Surrogate-model predictions

Fm-3m Rh(111) on P63/mmc Ti2AlC(0001) by ML-predicted r2SCAN+rVV10 => work of separation W_sep 6.1 J m-2
polar orthorhombic hafnia-type HfO₂(110) with a CoAl(110) overlayer by ML-predicted r2SCAN+rVV10 (remark: this method failed a lab check: a work of adhesion's change between two substrates) => work of separation W_sep 1.8 J m-2
Sr(101̄0) on top of tetragonal GeO₂(100) by ML-predicted r2SCAN+rVV10 (remark: this method failed a lab check: work of separation) => work of separation W_sep 2.4 J m-2
VNi₃(001) on top of MgPd(100) by ML-predicted r2SCAN+rVV10 => work of separation W_sep 3.8 J m-2
In(110) on top of HfTe₅(010) by ML-predicted r2SCAN+rVV10 => work of separation W_sep 0.4 J m-2
In(101) on top of MgAl₂C₂(101̄1) by ML-predicted r2SCAN+rVV10 (remark: this method failed a lab check: work of separation) => work of separation W_sep 0.8 J m-2
NbB₂(101̄1) on top of Sc₂O₂S(0001) by ML-predicted r2SCAN+rVV10 (remark: this method failed a lab check: work of separation) => work of separation W_sep 0.9 J m-2
Mo₂N(100) on top of YSF(101̄0) by ML-predicted r2SCAN+rVV10 (remark: this method failed a lab check: work of separation) => work of separation W_sep 0.9 J m-2
P63/mmc Cr2AlC(10-10) on F-43m GaN(110) by ML-predicted r2SCAN+rVV10 (remark: this method failed a lab check: work of separation) => work of separation W_sep 1.5 J m-2
MnAs(101̄0) on top of ZnIn₂Se₄(001) by ML-predicted r2SCAN+rVV10 (remark: this method failed a lab check: work of separation) => work of separation W_sep 0.9 J m-2
corundum-type Ga₂O₃(0001) with a Ta(110) overlayer by ML-predicted r2SCAN+rVV10 (remark: this method failed a lab check: a work of adhesion's change between two substrates) => work of separation W_sep 1.9 J m-2
Fm-3m Al(111) on P-6m2 WC(11-20) by ML-predicted r2SCAN+rVV10 => work of separation W_sep 3.9 J m-2